Estimates, from a fitted model

# ML-estimated band gap [eV]; ML-estimated bulk modulus B [GPa]; ML-estimated Young's modulus [GPa]; ML-estimated thermal conductivity κ [W/(m K)]; ML-estimated static dielectric constant
Fe0.1Mn0.9N2O6: 3.3, 25, 23.8, 2.13, 5.1
Ag2SiSe1.95S1.05: 2.1, 49, 38.6, 0.197, 10
CeHo0.06Y0.94O3: 3.1, 140, 169, 2.77, 21
Al0.1B1.9O3 (R-3c): 6.9, 70, 124, 7.1, 5.0
Al0.97In0.03N: 5.7, 210, 309, 41.4, 9
In4SrSe7: 2.0, 33, 42.4, 0.70, 14
Eu3AgB3SbS11: 1.6, 47, 51, 1.28, 12
Lu0.54Dy0.46VO4: 3.6, 140, 141, 6.5, 11